These calculated values have been blurred a little, so none is exact.

The approximate r²SCAN functional places the top of the highest hop in which the guest moves for Si migration by the vacancy mechanism in Ga2O3 (C2/m, β-phase, on Ga's site, paired with a vacancy of Ga, charge -2) (remark: r2SCAN's barrier changed by +0.40 eV from the smaller supercell to the larger, so it may not be converged in the cell's size) at 3.78 eV.
The approximate HSE data give the metastable transition level above valence band (+7/+6) for the V_O-N_O associate in monoclinic ZrHfO₄ (Pc, #7, ordered alloy) (remark: the host may rearrange around N_O–v_O(+7); N_O–v_O(+7) may not be converged; a level of N_O–v_O may be missing) as about 1.48 eV.
Approximate r²SCAN predicts the shift of the band offsets (GaAs less Ge) for C substituting for Ge at the interface between GaAs and the Ge(001) substrate (2D concentration of 1.55×10¹⁴ atoms per cm²) to be about 0.05 eV.
Within approximate r²SCAN, the upper bound on the migration barrier (in all three dimensions) for the tin–vacancy pair moving on the lanthanum sublattice in trigonal La₂O₃ (P3̄m1, #164, hexagonal, q = -2) comes to about 2.1 eV.
The predicted valence offset (film less substrate) for ScNbO₄(010)/MgCN₂(011̄2), using approximate r2SCAN+rVV10 with HSE06 band edges, is -2.14 eV.
For a system consisting of the Hᵢ-Fᵢ associate in fluorite CaF₂, the approximate r²SCAN transition level above valence band (+1/0) is about -0.4 eV.
